Machine-learning estimates for materials that may not exist:

formula & space group & theory & remark & highest optical phonon frequency at Γ [cm^-1] \\
\hline
Ca₂Cd₂As₂O & I4/mmm, tetragonal & ML-r2SCAN & without LO-TO splitting & 369 \\
HoScS₃ & Pnma, orthorhombic & ML-r2SCAN & without LO-TO splitting & 366 \\
(NH4)2In2B2V4O16(OH)2 & P-1 & ML-r2SCAN & without LO-TO splitting & 3775 \\
GdAuTe2 & P3m1 & ML-HSE06+D3 & without LO-TO splitting & 155 \\
LiAg₃Pu₂O₆ & C2/m, monoclinic & ML-r2SCAN & without LO-TO splitting & 597 \\
ZrGe₂O₆ & P-31m, trigonal & ML-r2SCAN & without LO-TO splitting & 764 \\
Ca₃Ge₃W₂O₁₂ & P2, monoclinic & ML-r2SCAN+U & without LO-TO splitting & 846 \\
RbPtF₅ & C2/c, monoclinic & ML-r2SCAN & without LO-TO splitting & 634 \\
Ca₃Ga₂S₆ & R-3m, rhombohedral & ML-r2SCAN+rVV10 & without LO-TO splitting & 426 \\
HoS₂O₅F & C222₁, orthorhombic & ML-r2SCAN & without LO-TO splitting & 1171 \\
MnCr₂Se₂S₂ & F-43m, cubic & ML-r2SCAN+rVV10 & without LO-TO splitting & 350 \\
Rb₂Mg₂HgS₇ & Pmn2₁, orthorhombic & ML-r2SCAN & without LO-TO splitting & 491 \\
Ca2SbN3 & Cmc21 & ML-r2SCAN & without LO-TO splitting & 724 \\
Na₂AgNbS₄ & P-3, trigonal & ML-r2SCAN+rVV10 & without LO-TO splitting & 435 \\
Sc3InP8S24 & Pbca & ML-r2SCAN & without LO-TO splitting & 646 \\
Sr₂ZnFeMo₂O₁₀ & P-1, triclinic & ML-r2SCAN+U & without LO-TO splitting & 863 \\
RbGdO₂ & R-3m, rhombohedral & ML-r2SCAN & without LO-TO splitting & 458 \\
Al₂SiO₂N₂ & P-4m2, tetragonal & ML-r2SCAN & without LO-TO splitting & 920 \\
Tl₂PbZrS₄ & C2/c, monoclinic & ML-r2SCAN+rVV10 & without LO-TO splitting & 312 \\
CuV2F8·2H2O & C2/c & ML-r2SCAN+U & without LO-TO splitting & 3577 \\
CaZn4CrFe8Bi2O22 & Cm & ML-r2SCAN+U & without LO-TO splitting & 697 \\
VAs₂O₆ & P-31m, trigonal & ML-r2SCAN+U & without LO-TO splitting & 728 \\
YAgO2 & P3m1 & ML-r2SCAN & without LO-TO splitting & 563 \\
Ca₄TiO₅ & I-4, tetragonal & ML-r2SCAN & without LO-TO splitting & 537 \\
Ag₂SeO₃ & P2₁/c, monoclinic & ML-r2SCAN & without LO-TO splitting & 744 \\
BeCuScTe₂Se & Cmcm, orthorhombic & ML-r2SCAN+rVV10 & without LO-TO splitting & 458 \\
ordered MgHgSnSb₀.₅P₅.₅ & P-1, triclinic & ML-r2SCAN+rVV10 & without LO-TO splitting & 437 \\
BaSr₂Cu₃Ge₃ & P-6m2, hexagonal & ML-r2SCAN & without LO-TO splitting & 218 \\
BiTeF & P4/nmm, tetragonal & ML-r2SCAN & without LO-TO splitting & 238 \\
PtMg₂IrO₆ & R3, rhombohedral & ML-r2SCAN & without LO-TO splitting & 675 \\
BaLiInSe₃ & P3, trigonal & ML-r2SCAN+rVV10 & without LO-TO splitting & 356 \\
RbBrO₃ & R3m, rhombohedral & ML-r2SCAN & without LO-TO splitting & 799 \\